At the ML-r²SCAN+rVV10 level, Ir<sub>6</sub>Mo<sub>9</sub>Sn<sub>2</sub>Ga<sub>3</sub>Al<sub>5</sub>Nb<sub>15</sub> (P4mm) shows a modulus of rigidity of 98 GPa.

According to ML-DFT-r2SCAN, a SnTa/amorphous HfSiO<sub>4</sub> gate stack (remark: a learned potential made the glass) has an unrelaxed W<sub>ad</sub> of 0.23 J/m^2.

According to ML-DFT-r2SCAN, Cu<sub>9</sub>Ni<sub>3</sub>La (C2/m) has a compression modulus of 143 GPa.

At the ML-r²SCAN with HSE06 band edges level, a substitutional Er impurity at the In site in In<sub>2</sub>BaO<sub>4</sub> (P2<sub>1</sub>/c) (under the most favorable growth conditions for the defect) (remark: further charges may be stable) shows a defect formation enthalpy with the Fermi energy at midgap of 0.19 eV.

According to ML-r²SCAN+rVV10 with HSE06 band edges, the BiTaO<sub>4</sub>(010)/Al<sub>5</sub>C<sub>3</sub>N(0001) heterointerface has a valence band offset (BiTaO<sub>4</sub> relative to Al<sub>5</sub>C<sub>3</sub>N) of -1.90 eV.

According to ML-GW (G0W0@r²SCAN), U<sub>3</sub>CdCs<sub>2</sub>S<sub>8</sub> (P-1) has a predicted band gap E<sub>g</sub> of 1.39 eV.

At the ML-DFT-r2SCAN level, La<sub>6</sub>NaO<sub>12</sub> (C2/m) shows a modulus of rigidity of 39.6 GPa.

According to ML-DFT-r2SCAN, Ti<sub>2</sub>InFeSb<sub>2</sub>O<sub>12</sub> (P312) has a modulus of rigidity of 92 GPa.

According to ML-DFT (LDA), ZrYSbO<sub>6</sub> (P-31c) has a modulus of rigidity of 72 GPa.

At the ML-r²SCAN+rVV10 level, monolayer PbI<sub>2</sub> supported on graphite shows a work per unit area to rigidly separate the interface of 0.21 J/m^2.

According to ML-r²SCAN+rVV10 with HSE06 band edges, a F-on-Ce antisite defect in PdCeF<sub>6</sub> (P-31c) (under the most favorable growth conditions for the defect) (remark: further charges may be stable) has a defect formation enthalpy with the Fermi energy at midgap of 4.02 eV.

According to ML-DFT-r2SCAN, SiO<sub>2</sub>-Al<sub>2</sub>O<sub>3</sub>-Na<sub>2</sub>O glass (17.3 mol% Al<sub>2</sub>O<sub>3</sub> and 10.9 mol% Na<sub>2</sub>O, balance SiO<sub>2</sub>) (remark: a learned potential made the glass) has a static relative permittivity ε<sub>r</sub> of 5.33.